Surrogate-model predictions for materials that may not exist (not simulated directly):

F-43m InSb(110) on F-43m InP(100) by ML-r2SCAN+rVV10 with HSE06 band edges => valence band offset (InSb relative to InP) 0.8 eV
Pmc21 AlGaN2(100) [wurtzite (11-20)] on P42/mnm SnO2(101) by ML-r2SCAN+rVV10 with HSE06 band edges => valence band offset (AlGaN2 relative to SnO2) 0.9 eV
hexagonal BN(0001)/orthorhombic CaTiO3(001) by ML-r2SCAN+rVV10 with HSE06 band edges => valence band offset (BN relative to CaTiO3) 1.0 eV
β-TeO3(10-11)/rhombohedral NaTmS2(10-14), lattice match 2 by ML-r2SCAN+rVV10 with HSE06 band edges (remark: 4f levels left out) => valence band offset (TeO3 relative to NaTmS2) -2.3 eV
zinc-blende AgI(100)/monoclinic Ba2TiO4(001) by ML-r2SCAN+rVV10 with HSE06 band edges => valence band offset (AgI relative to Ba2TiO4) 1.0 eV
hexagonal AlN(11-20)/cubic Si(111), lattice match 3 by ML-r2SCAN+rVV10 with HSE06 band edges => valence band offset (AlN relative to Si) -2.9 eV
B1 MgO(100)/orthorhombic Ca2Sn(100) by ML-r2SCAN+rVV10 with HSE06 band edges => valence band offset (MgO relative to Ca2Sn) -4.7 eV
Pnma MoO3(100) on F-43m BAs(110) by ML-r2SCAN+rVV10 with HSE06 band edges => valence band offset (MoO3 relative to BAs) -2.5 eV
matlockite-type NdOCl(001)/cubic MgAl2O4(100) by ML-r2SCAN+rVV10 with HSE06 band edges (remark: 4f levels left out) => valence band offset (NdOCl relative to MgAl2O4) 1.0 eV
cubic PbTe(100)/cubic CaTe(100), lattice match 2 by ML-r2SCAN+rVV10 with HSE06 band edges => valence band offset (PbTe relative to CaTe) 0.3 eV
orthorhombic PbBr2(001)/orthorhombic NiFe2O4(011) [spinel (111)], lattice match 3 by ML-r2SCAN+rVV10 with HSE06 band edges => valence band offset (PbBr2 relative to NiFe2O4) -0.5 eV
vacancy-ordered double perovskite Cs2ZrCl6(111)/trigonal HfS2(0001) by ML-r2SCAN+rVV10 with HSE06 band edges => valence band offset (Cs2ZrCl6 relative to HfS2) -1.0 eV
P63/mmc Al5C3N(0001) on Fm-3m LiF(100) by ML-r2SCAN+rVV10 with HSE06 band edges => valence band offset (Al5C3N relative to LiF) 5.6 eV
P63/mmc MgMoN2(0001) on R-3 Te4O9(0001) by ML-r2SCAN+rVV10 with HSE06 band edges => valence band offset (MgMoN2 relative to Te4O9) 3.3 eV
SiO2(001) (I-42d)/orthorhombic Rb2P3(011) by ML-r2SCAN+rVV10 with HSE06 band edges => valence band offset (SiO2 relative to Rb2P3) -5.4 eV
trigonal MgBr2(0001)/rhombohedral ScBO3(10-14) by ML-r2SCAN+rVV10 with HSE06 band edges => valence band offset (MgBr2 relative to ScBO3) 0.3 eV
tetragonal Ga2AsP(100) [zincblende (110)]/hexagonal CrSi2(10-10) by ML-r2SCAN+rVV10 with HSE06 band edges => valence band offset (Ga2AsP relative to CrSi2) -0.3 eV
tetragonal NbO2(100)/orthorhombic SnWO4(010) by ML-r2SCAN+rVV10 with HSE06 band edges => valence band offset (NbO2 relative to SnWO4) 0.6 eV
orthorhombic Cs2S3(010)/monoclinic MgMoO4(110) by ML-r2SCAN+rVV10 with HSE06 band edges => valence band offset (Cs2S3 relative to MgMoO4) 3.2 eV
F-43m GaSb(110) on Ima2 Ca2Ga2O5(010) by ML-r2SCAN+rVV10 with HSE06 band edges => valence band offset (GaSb relative to Ca2Ga2O5) 3.0 eV
tetragonal Rb2HgO2(001)/cubic AgCl(100) by ML-r2SCAN+rVV10 with HSE06 band edges => valence band offset (Rb2HgO2 relative to AgCl) 0.3 eV
cubic GaN(110)/hexagonal BaAgSb(10-12) by ML-r2SCAN+rVV10 with HSE06 band edges => valence band offset (GaN relative to BaAgSb) -2.4 eV
orthorhombic RuP2(010)/distorted antiperovskite Ca3AsN(110) by ML-r2SCAN+rVV10 with HSE06 band edges => valence band offset (RuP2 relative to Ca3AsN) -0.9 eV
P-3m1 ZrS2(0001) on Pbca ZnAs(001) by ML-r2SCAN+rVV10 with HSE06 band edges => valence band offset (ZrS2 relative to ZnAs) -1.2 eV
monoclinic Al2O3(100)/monoclinic ScNbO4(11-1) by ML-r2SCAN+rVV10 with HSE06 band edges => valence band offset (Al2O3 relative to ScNbO4) 0.3 eV
rhombohedral CaPdF6(01-12)/orthorhombic ScAlN2(110) [wurtzite (10-10)] by ML-r2SCAN+rVV10 with HSE06 band edges => valence band offset (CaPdF6 relative to ScAlN2) -2.7 eV
Fm-3m SnF3(100) on F-43m AlAs(100) by ML-r2SCAN+rVV10 with HSE06 band edges => valence band offset (SnF3 relative to AlAs) -2.5 eV
monoclinic Bi2In4S9(001)/tetragonal Sr2TiO4(001) by ML-r2SCAN+rVV10 with HSE06 band edges => valence band offset (Bi2In4S9 relative to Sr2TiO4) 0.9 eV
tetragonal K2MgH4(001)/orthorhombic CsS(101) by ML-r2SCAN+rVV10 with HSE06 band edges => valence band offset (K2MgH4 relative to CsS) -0.2 eV
Fm-3m LaN(100) on F-43m DyNiSb(100) by ML-r2SCAN+rVV10 with HSE06 band edges (remark: 4f levels left out) => valence band offset (LaN relative to DyNiSb) -0.9 eV
tetragonal Ba2SnO4(001)/cubic InP(110) by ML-r2SCAN+rVV10 with HSE06 band edges => valence band offset (Ba2SnO4 relative to InP) -1.6 eV
P2/c ScTaO4(010) on P-6m2 InSe(0001) by ML-r2SCAN+rVV10 with HSE06 band edges => valence band offset (ScTaO4 relative to InSe) -2.4 eV